# Predictions of a model fitted to DFT for possibly hypothetical materials

Sr3Si2P4 (space group P21/c) by ML-r2SCAN (remark: without LO-TO splitting) → highest-frequency Γ mode without LO–TO splitting 508 cm^-1
Tm₂GeO₅ (space group #63) by ML-r²SCAN0 (remark: without LO-TO splitting) → highest-frequency Γ mode without LO–TO splitting 814 cm^-1
K₂PdP₂S₆ (space group #62) by ML-r²SCAN+rVV10 (remark: without LO-TO splitting) → highest-frequency Γ mode without LO–TO splitting 643 cm^-1
Pm₄Si₂O₇Se₃ (space group #141) by ML-r²SCANh (remark: without LO-TO splitting) → highest-frequency Γ mode without LO–TO splitting 1026 cm^-1